| Compound | Space group | Functional | Predicted band gap [eV] |
|---|---|---|---|
| Mg4InSn5 | #121 | ML-HSE06 | 0.00 |
| Ba2CaBiO6 | #225 | ML-HSE06 | 0.00 |
| Na2Pb4O5 | #14 | ML-HSE06 | 2.54 |
| CaZn2O3 | #36 | ML-HSE06 | 3.46 |
| Cs2LiCrBr6 | #225 | ML-HSE06 | 2.84 |
| CsAgHgSe2 | #67 | ML-HSE06 | 2.40 |
| Ca6N3H2Cl | #164 | ML-HSE06 | 3.18 |
| KCeP2Se6 | #19 | ML-HSE06 | 2.94 |